Every entry in this file is a machine-learned estimate of what the listed functional would return, not a calculated or measured result. Some random noise has been added.

According to ML-HSE06, the interstitial trapping energy (energy before capture minus energy after, neutral charge states throughout) for a single platinum interstitial trapped by a complex of one vacancy and four Se on adjoining lattice sites in diamond cubic Si equals 1.12 eV.
The cumulative binding energy that ML-HSE06 assigns to a complex of one vacancy and two Sb and one As on adjoining lattice sites in silicon (Si) (remark: all defects neutral) is about 4.74 eV.
Evaluating the binding energy E_b (positive means attraction) for neutral pair from neutral constituents for the antimony–iron complex (Sb(Ge)–Fe(i)) in zinc-blende SiGe (F-43m, cubic, ordered alloy) with ML-HSE06 gives 0.6 eV.
For a complex of a ruthenium atom occupying a germanium lattice site and a hydrogen atom occupying a silicon lattice site in zinc-blende SiGe (an ordered alloy), the ML-HSE06 binding energy (positive if they attract) (between neutral defects) is about 1.7 eV.
Property: trapping energy (energy released when the neutral cluster binds one more neutral interstitial); system: the dopant-decorated vacancy Be4V in silicon (Si) with interstitial lithium attached; ML-HSE06 value: about 1.41 eV.
The ML-HSE06 functional places the association energy (> 0 is attractive) for neutral pair from neutral constituents for a carbon substitutional next to a tungsten substitutional (CGe–WGe) in α-germanium at 0.8 eV.
For reference, the ML-HSE06 total binding energy (energy released on assembling the neutral cluster from isolated neutral defects) for a vacant site bordered by one Mg and one Zn in substitutional positions in diamond cubic Si (Fd-3m, #227) is 4.2 eV.
Question: For Au on Ge's site next to interstitial Ru in diamond-cubic Ge (Fd-3m), what is the complex binding energy (positive = bound) for neutral pair from neutral constituents in ML-HSE06? Answer: 1.1 eV.
Property: binding energy (isolated defects minus complex) for neutral defects; system: Sr substituting for Si complexed with Ga substituting for Ge in zinc-blende Si0.5Ge0.5 (an ordered alloy); ML-HSE06 value: about 0.87 eV.
Checked the ML-HSE06 binding energy (positive if they attract) (between neutral defects) for an interstitial boron atom paired with an interstitial vanadium atom in diamond-cubic Ge (Fd-3m) and got 2.4 eV.
For the $\mathrm{Li_{i}}$–$\mathrm{Sc_{i}}$ complex in Si, the binding energy (positive if they attract) (between neutral defects) at the ML-HSE06 level of theory is about 0.9 eV.
Method: ML-HSE06; property: association energy for neutral pair from neutral constituents (positive if bound); structure: Br on Ge's site next to vanadium on Si's site in zinc-blende SiGe (F-43m, an ordered alloy); value: about 2.0 eV.
Next is the H-Au pair (H_Si–Au_i) in zinc-blende SiGe (chemically ordered alloy), where ML-HSE06 puts the binding energy of the complex (neutral defects, energy cost of separating the pair) at 2.9 eV.
For a single sulfur interstitial attached to a cluster of three Se substituted next to a vacancy in diamond-cubic Ge (Fd-3m) (remark: all defects neutral), the binding energy of the added interstitial expected from ML-HSE06 is 1.85 eV.
ML-HSE06 binding energy of the complex (positive if bound) for neutral pair from neutral constituents for the complex formed by oxygen on the germanium site and cadmium on the germanium site in zinc-blende Si₀.₅Ge₀.₅ (chemically ordered alloy): about 1.7 eV.
Within ML-HSE06, the pair binding energy for neutral pair from neutral constituents (positive = bound) for the chromium-oxygen pair (Cr_Si–O_Ge) in zincblende Si0.5Ge0.5 (ordered alloy structure) comes to 1.8 eV.
